Output of a DFT surrogate for real and hypothetical materials (not first-principles results)

ML-r2SCAN+rVV10 run on PbS in bilayer form (remark: this method failed a lab check) finished: work of separation = 0.388 J/m²
ML-r2SCAN+rVV10 run on CoAsS₃ in bilayer form (remark: this method failed a lab check) finished: work of separation = 0.347 J/m²
ML-r2SCAN+rVV10 run on PdSeS in bilayer form (remark: this method failed a lab check) finished: work of separation = 0.413 J/m²
ML-r2SCAN+rVV10 run on LaTeBr in bilayer form (remark: this method failed a lab check) finished: work of separation = 0.248 J/m²
ML-r2SCAN+rVV10 run on Cu₂As₄Te₃Cl₂ in bilayer form (remark: this method failed a lab check) finished: work of separation = 0.331 J/m²
ML-r2SCAN+rVV10 run on SiH in bilayer form (remark: this method failed a lab check) finished: work of separation = 0.155 J/m²
ML-r2SCAN+rVV10 run on FeSe₂Br₂ in bilayer form (remark: this method failed a lab check) finished: work of separation = 0.234 J/m²
ML-r2SCAN+rVV10 run on Pb₃Te₄ in bilayer form (remark: this method failed a lab check) finished: work of separation = 0.362 J/m²
ML-r2SCAN+rVV10 run on InTe in bilayer form (remark: this method failed a lab check) finished: work of separation = 0.229 J/m²
ML-r2SCAN+rVV10 run on LuSe₃ in bilayer form (remark: this method failed a lab check) finished: work of separation = 0.385 J/m²
ML-r2SCAN+rVV10 run on HfTe₃ in bilayer form (remark: this method failed a lab check) finished: work of separation = 0.381 J/m²
ML-r2SCAN+rVV10 run on CuIn₂S₄ in bilayer form (remark: this method failed a lab check) finished: work of separation = 0.385 J/m²
ML-r2SCAN+rVV10 run on CuBiP₂Se₆ bilayer (space group No. 148) (remark: this method failed a lab check) finished: work of separation = 0.271 J/m²
ML-r2SCAN+rVV10 run on HgAsS₃ in bilayer form (remark: this method failed a lab check) finished: work of separation = 0.298 J/m²
ML-r2SCAN+rVV10 run on NiCl₃ bilayer (space group No. 151) (remark: this method failed a lab check) finished: work of separation = 0.229 J/m²
ML-r2SCAN+rVV10 run on HgTe in bilayer form (remark: this method failed a lab check) finished: work of separation = 0.332 J/m²
ML-r2SCAN+rVV10 run on VNi₂Te₃ in bilayer form (remark: this method failed a lab check) finished: work of separation = 0.357 J/m²
ML-r2SCAN+rVV10 run on bilayer KC2F3O3 (remark: this method failed a lab check) finished: work of separation = 0.167 J/m²
ML-r2SCAN+rVV10 run on FeSc₂O₄ in bilayer form (remark: this method failed a lab check) finished: work of separation = 0.374 J/m²
ML-r2SCAN+rVV10 run on GeC₂S₆ in bilayer form (remark: this method failed a lab check) finished: work of separation = 0.243 J/m²
ML-r2SCAN+rVV10 run on PI₃ in bilayer form (remark: this method failed a lab check) finished: work of separation = 0.202 J/m²
ML-r2SCAN+rVV10 run on GeSbSe in bilayer form (remark: this method failed a lab check) finished: work of separation = 0.292 J/m²
ML-r2SCAN+rVV10 run on ThSe₃ in bilayer form (remark: this method failed a lab check) finished: work of separation = 0.277 J/m²
ML-r2SCAN+rVV10 run on ThTe₂I₂ in bilayer form (remark: this method failed a lab check) finished: work of separation = 0.214 J/m²